# Estimates from a network trained on simulations for known or invented materials (not first-principles results)

tetragonal F1 O4 Sr2 V1 (I41/amd, no. 141) was studied in ML-r2SCAN, where its effective mass of a hole (m*_h) equals 3.7 m_0.

tetragonal Co15 Hf1 Zn4 (P4/mmm, no. 123) was studied in ML-r2SCAN, where its estimated E_g equals 0.00 eV.

tetragonal HfO2 (001) on top of LiI (100) was studied in ML-r2SCAN+rVV10 with HSE06 band edges, where its hole barrier from the film into the substrate equals -2.60 eV.

glassy Al23.4Nb7.2Hf5.4O64 was studied in ML-r2SCAN+rVV10 (remark: a learned potential made the glass), where its mass density equals 4.76 g/cm³.

Within ML-r2SCAN, amorphous Ge45Sb13Te18Se24 (remark: a learned potential made the glass) is found to have a static relative permittivity ε_r of 27.2.

amorphous Fe62Ni38 oxide was studied in ML-r2SCAN+rVV10 (remark: a learned potential made the glass), where its Young modulus equals 106 GPa.

Within ML-r2SCAN, Cu and Sn on each other's sites in ScCuSn (P-62m) (charge: 0) is found to have a ΔE for site exchange of a nearby atom pair of 1.64 eV.

cubic Ba1 Ge1 Ir1 (P213, no. 198) was studied in ML-r2SCAN, where its plasma frequency ω_p equals 2.95 eV.

Within ML-r2SCAN, a (001)-oriented surface of triclinic As2 V13 (P-1, no. 2) is found to have a surface energy per unit area of 2.14 J m⁻².

Within ML-r2SCAN, monoclinic As4 Ca1 H2 O12 (P21/c, no. 14) (T = 300 K) is found to have a lattice contribution to thermal conductivity in the isotopically pure limit of 2.24 W/mK.

Within ML-r2SCANh, tetragonal Ag1 Ga1 Se2 (I-42d, no. 122) (remark: without LO-TO splitting) is found to have a highest optical phonon frequency at Γ of 253 cm⁻¹.

Within ML-r2SCAN with HSE06's shift, amorphous Ta39La29Y18Mo14 oxide (remark: a learned potential made the glass; this method failed a lab check) is found to have an estimated Tauc optical gap of 4.35 eV.

Within ML-r2SCAN+U+rVV10, Na3AlF6 (R3) is found to have a shear modulus of 29.8 GPa.

A (0001)-oriented surface of rhombohedral Ni1 Se3 Te4 Y8 (R-3m, no. 166) was studied in ML-RPBE, where its DFT-RPBE OH adsorption energy equals -2.23 eV.

Within ML-r2SCAN, a dilute As solute in Bi (I41/amd) is found to have a heat of solution with respect to the pure elemental solute of 0.30 eV.

Mg15Zr48CrN16 (Fmm2) was studied in ML-PBEsol, where its shear modulus equals 61 GPa.

Within ML-r2SCAN, hexagonal Au4 Cu1 Lu3 Si4 Zn3 (P-62m, no. 189) is found to have a compression modulus of 117 GPa.

Within ML-DD-RSH-CAM, the point defect Si_Bi in hexagonal Bi2 Ge3 O9 (P63/m, no. 176) (remark: further charges may be stable) is found to have an E(0/−) - E_VBM of 3.91 eV.

Within ML-HSE06, orthorhombic Bi6 O14 Sr5 (Cmc21, no. 36) is found to have a ΔE_f of -1.85 eV/atom.

The point defect V_Ta^{0} in hexagonal Cr1 Ge1 Ta1 (P-62m, no. 189) (Ta-rich regime) was studied in ML-r2SCAN, where its formation enthalpy equals 2.30 eV.

A (0001)-oriented surface of rhombohedral Ge2 Rh3 S2 (R-3m, no. 166) was studied in ML-r2SCAN+rVV10, where its surface energy per unit area equals 0.73 J m⁻².

Within ML-r2SCAN+rVV10, the (130) surface of CaThGe2 (Pbcm) is found to have a surface energy per unit area of 1.10 J m⁻².

tetragonal P8 Si1 Tc2 Zn1 (I-42d, no. 122) was studied in ML-GW (G0W0@r2SCAN), where its estimated E_g equals 1.01 eV.

Within ML-HSE06, monoclinic Cr3 Fe3 Ge1 Sb2 (P21/m, no. 11) is found to have an estimated E_g of 0.00 eV.